Estimates from a network trained on simulations (not simulated directly).

La₄B₆O₁₅(110) slab (space group C2/c, #15); ML-r2SCAN+rVV10; surface energy 1.2 J/m²
Fe₈Sc₅Ca₆Li₂Se₄(011̄2) slab (space group R3m, #160); ML-r2SCAN+rVV10; surface energy 0.9 J/m²
InY₂S(101̄1) slab (space group P6₃/mmc, #194); ML-DFT (r2SCAN); surface energy 0.9 J/m²
Pd₃K₂S₄(001) slab (space group Fmmm, #69); ML-DFT (r2SCAN); surface energy 0.1 J/m²